# ML estimates

ML-r2SCAN+rVV10 shifted to the HSE06 gap predicts that C15H11ClNaP3O4 in P-1 has an estimated absorption onset relative to the band gap of 0.058 eV.
ML-r2SCAN+rVV10 shifted to the HSE06 gap predicts that C6H6PtN8O4 in P21/c has an estimated absorption onset relative to the band gap of 0.082 eV.
ML-r2SCAN+rVV10 shifted to the HSE06 gap predicts that Tl2CdGeTe4 in I-42m has an estimated absorption onset relative to the band gap of 0.646 eV.
ML-r2SCAN+rVV10 shifted to the HSE06 gap predicts that SrZnAs9F7 in I222 has an estimated absorption onset relative to the band gap of 0.179 eV.